Estimated by a model fitted to DFT

{"formula": "LiGa (111) with a MoP (10-10) overlayer", "xc": "surrogate r2SCAN+rVV10", "work per unit area to separate the interface into two free surfaces [J m-2]": 1.45}
{"formula": "Pt2Si (112) with a Ni (100) overlayer", "xc": "surrogate r2SCAN+rVV10", "work per unit area to separate the interface into two free surfaces [J m-2]": 3.89}
{"formula": "Cmcm CaAg(111) on Pbcn W2C(111)", "xc": "surrogate r2SCAN+rVV10", "work per unit area to separate the interface into two free surfaces [J m-2]": 2.56}
{"formula": "Pm-3m LuPd(110) on Fm-3m HfC(100)", "xc": "surrogate r2SCAN+rVV10", "work per unit area to separate the interface into two free surfaces [J m-2]": 2.34}
{"formula": "Pbcn W2C(010) on Im-3m Mo(110)", "xc": "surrogate r2SCAN+rVV10", "work per unit area to separate the interface into two free surfaces [J m-2]": 5.54}
{"formula": "LaZn5 (0001) with a Tm (0001) overlayer", "xc": "surrogate r2SCAN+rVV10", "work per unit area to separate the interface into two free surfaces [J m-2]": 2.97}
{"formula": "BaSnO3 (100) with a ZnFe2O4 (100) overlayer", "xc": "surrogate r2SCAN+rVV10", "work per unit area to separate the interface into two free surfaces [J m-2]": 1.96}
{"formula": "ThIr5 (10-10) with an YRh2 (100) overlayer", "xc": "surrogate r2SCAN+rVV10", "work per unit area to separate the interface into two free surfaces [J m-2]": 3.97}
{"formula": "Pm-3m VIr3(110) on R3c BiAlO3(11-20)", "xc": "surrogate r2SCAN+rVV10", "remark": "this method failed a lab check: work of separation", "work per unit area to separate the interface into two free surfaces [J m-2]": 3.31}
{"formula": "V3Ge (100) with a SrTl (100) overlayer", "xc": "surrogate r2SCAN+rVV10", "work per unit area to separate the interface into two free surfaces [J m-2]": 2.1}
{"formula": "Fd-3m ZrMo2(100) on Cmc21 K2Se3(010)", "xc": "surrogate r2SCAN+rVV10", "remark": "this method failed a lab check: work of separation", "work per unit area to separate the interface into two free surfaces [J m-2]": 3.21}
{"formula": "NiAl(110) on Bi2O3(010) (bismite structure)", "xc": "surrogate r2SCAN+rVV10", "remark": "this method failed a lab check: a work of adhesion's change between two substrates", "reversible work per unit area to separate the interface into two free surfaces [J m-2]": 0.87}
{"formula": "Ba (110) on top of La-terminated X1 oxyorthosilicate-structured La2SiO5 (010)", "xc": "surrogate r2SCAN+rVV10", "remark": "this method failed a lab check: a work of adhesion's change between two substrates", "reversible work per unit area to separate the interface into two free surfaces [J m-2]": 0.78}
{"formula": "MgS (100) with a PtGe2 (010) overlayer", "xc": "surrogate r2SCAN+rVV10", "remark": "this method failed a lab check: work of separation", "work per unit area to separate the interface into two free surfaces [J m-2]": 0.49}
{"formula": "I4/mmm Sr4As2O(110) on Fd-3m C(111)", "xc": "surrogate r2SCAN+rVV10", "work per unit area to separate the interface into two free surfaces [J m-2]": 0.91}
{"formula": "SnO2 (101) with a Cr (110) overlayer", "xc": "surrogate r2SCAN+rVV10", "remark": "this method failed a lab check: work of separation", "work per unit area to separate the interface into two free surfaces [J m-2]": 4.2}
{"formula": "RbAu (110) with a Ba3In2O6 (001) overlayer", "xc": "surrogate r2SCAN+rVV10", "work per unit area to separate the interface into two free surfaces [J m-2]": 0.47}
{"formula": "WN (10-10) with a Ta (110) overlayer", "xc": "surrogate r2SCAN+rVV10", "work per unit area to separate the interface into two free surfaces [J m-2]": 4.09}
{"formula": "Rh (111) on top of ZrO2 (100) (polar orthorhombic hafnia type)", "xc": "surrogate r2SCAN+rVV10", "remark": "this method failed a lab check: a work of adhesion's change between two substrates", "reversible work per unit area to separate the interface into two free surfaces [J m-2]": 1.6}
{"formula": "Pm-3m FeNi3(110) on Fm-3m Co2FeAl(110)", "xc": "surrogate r2SCAN+rVV10", "work per unit area to separate the interface into two free surfaces [J m-2]": 4.22}
{"formula": "SnO2 (100) with a Rb2Se (110) overlayer", "xc": "surrogate r2SCAN+rVV10", "work per unit area to separate the interface into two free surfaces [J m-2]": 0.8}
{"formula": "Fm-3m CaO(100) on F-43m CuCl(100)", "xc": "surrogate r2SCAN+rVV10", "work per unit area to separate the interface into two free surfaces [J m-2]": 0.64}
{"formula": "R32 Ni3Se2(01-12) on P4/mmm NbRu(110)", "xc": "surrogate r2SCAN+rVV10", "work per unit area to separate the interface into two free surfaces [J m-2]": 2.82}
{"formula": "P-3m1 ThCu2P2(10-11) on Pnnm Bi2O2S(021)", "xc": "surrogate r2SCAN+rVV10", "work per unit area to separate the interface into two free surfaces [J m-2]": 1.48}